# ML estimates for real and hypothetical materials

When orthorhombic Ga4Mn3Ca2 in Fmmm is calculated with ML-DFT (r2SCAN), the interband ε2 (3 eV) is 10.9.